compound & space group & functional & static dielectric constant \\
\hline
CeSc3(BO3)4 & R32 & ML-r²SCAN+U and HSE06 & 14.5 \\
K2Zn2Be2C3O11 & Imma & ML-r²SCAN & 6.8 \\
Li2MnSiS4 & Pna21 & ML-r²SCAN and r²SCAN+rVV10 & 6.8 \\
Zn2TeS & I-42d & ML-r²SCAN & 9.8 \\